* HfCrSi4 (P2): ML-DFT (r2SCAN) Debye sound velocity v_D 4.72 km s⁻¹
* Ba3Au4Zn7 (C2/m): ML-DFT (r2SCAN) Debye sound velocity v_D 1.49 km s⁻¹
* Ho4Si2O7S3 (I41/amd): ML-DFT (r2SCAN) Debye sound velocity v_D 3.46 km s⁻¹
* Co2InAlO6 (C2/m): ML-r2SCAN+U Debye sound velocity v_D 4.37 km s⁻¹
* Zr3NiIrAsGa3 (P-6): ML-DFT (r2SCAN) Debye sound velocity v_D 3.30 km s⁻¹
* Sr2Pt6AlIn (R-3m): ML-DFT (r2SCAN) Debye sound velocity v_D 1.95 km s⁻¹
* Sr2La2Mg4ZnW2O16 (R3m): ML-DFT (r2SCAN) Debye sound velocity v_D 3.98 km s⁻¹
* Mg3CN (Pm-3m): ML-DFT (r2SCAN) Debye sound velocity v_D 5.88 km s⁻¹
* F2WMn3 (P63/mmc): ML-DFT (r2SCAN) Debye sound velocity v_D 2.41 km s⁻¹
* TbCo2Ga (Pnma): ML-DFT (r2SCAN) Debye sound velocity v_D 2.48 km s⁻¹
* Mg7Ga4NiAg6Pd5 (P-3m1): ML-DFT (r2SCAN) Debye sound velocity v_D 2.18 km s⁻¹
* La2CaCoO6 (R-3): ML-r2SCAN+U Debye sound velocity v_D 3.30 km s⁻¹
* CaCr4C4 (I4/m): ML-DFT (r2SCAN) Debye sound velocity v_D 4.90 km s⁻¹
* Cu2FeSnSe3S (Cm): ML-HSE06+D3 Debye sound velocity v_D 2.46 km s⁻¹
* C14H14MnN2O5Sr2 (C2/c): ML-r2SCAN+rVV10 Debye sound velocity v_D 2.44 km s⁻¹
* Nb2V2Pd7Pt2 (Cmc21): ML-DFT (r2SCAN) Debye sound velocity v_D 2.84 km s⁻¹
* Ba4MnNi9Se2O28 (P1): ML-r2SCAN+U Debye sound velocity v_D 3.10 km s⁻¹
* YAgAs2 (P4/nmm): ML-DFT (r2SCAN) Debye sound velocity v_D 2.79 km s⁻¹
* La6AuZn5 (Cmmm): ML-DFT (r2SCAN) Debye sound velocity v_D 2.06 km s⁻¹
* Y2Ni8P (Amm2): ML-DFT (r2SCAN) Debye sound velocity v_D 3.40 km s⁻¹
* Fe2Nb3Pt4 (Pnma): ML-DFT (r2SCAN) Debye sound velocity v_D 2.87 km s⁻¹
* PbAgO2 (P4/mmm): ML-DFT (r2SCAN) Debye sound velocity v_D 1.98 km s⁻¹
* PdAu6In2 (C2/m): ML-DFT (r2SCAN) Debye sound velocity v_D 1.34 km s⁻¹
* Sc4AuZnAg2 (R-3m): ML-DFT (r2SCAN) Debye sound velocity v_D 2.58 km s⁻¹
* Ti2Fe2Cu (Cmmm): ML-DFT (r2SCAN) Debye sound velocity v_D 3.02 km s⁻¹
* Pd5Ag2Si3 (Cmc21): ML-DFT (r2SCAN) Debye sound velocity v_D 2.37 km s⁻¹
* Ta6Sn4H2Se3S9 (P3m1): ML-r2SCAN+rVV10 Debye sound velocity v_D 2.21 km s⁻¹
* Mg3Zr16ScTi14Pd7 (C2/m): ML-DFT (r2SCAN) Debye sound velocity v_D 2.94 km s⁻¹
* LaRhAu2 (I4/mmm): ML-DFT (r2SCAN) Debye sound velocity v_D 1.79 km s⁻¹
* CaCo2Zn (R-3m): ML-DFT (r2SCAN) Debye sound velocity v_D 2.88 km s⁻¹
* Sr2ZnAl3Ge4 (P-4m2): ML-DFT (r2SCAN) Debye sound velocity v_D 2.65 km s⁻¹
* Er6Lu3Ti4V2C10 (Pm): ML-DFT (r2SCAN) Debye sound velocity v_D 3.37 km s⁻¹